Estimates, from a fitted model

# ML-estimated melting point T_m [K]; ML-estimated bulk modulus [GPa]; ML-estimated highest phonon frequency [cm-1]
La2TiF5: 1526 68 484
K2Sb5F23: 610 19.7 642
K2SnBr4: 672 12.5 157
Ca11Ir4: 1166 43.4 212
CrAl: 1687 124 336
Ta3Ga: 2208 213 224
GdTeI: 1471 22.9 177
CoZnGeS4: 1258 53 417